Machine-learning estimates, not calculations

With ML-DFT-r2SCAN, we obtain for Sn migration by the vacancy mechanism in SiC (F-43m) (3C, on Si's site, paired with a vacancy of Si, charge -2) a migration barrier of 3.7 eV.
With surrogate DFT-r2SCAN, we obtain for Nb migration by the vacancy mechanism in ZnTe (F-43m) (zinc-blende, on Zn's site, paired with a vacancy of Zn, charge +1) a migration barrier of 1.54 eV.
With ML-predicted DFT-r2SCAN, we obtain for O-vacancy-assisted migration of O-site P in rock-salt MgO (Fm-3m, #225) (1- charge state) a migration barrier of 4.93 eV.
Calculations on C interstitial migration in α-quartz GeO2 (P3121, #152) (2- charge state) with ML-estimated DFT-r2SCAN yield a migration barrier of 1.77 eV.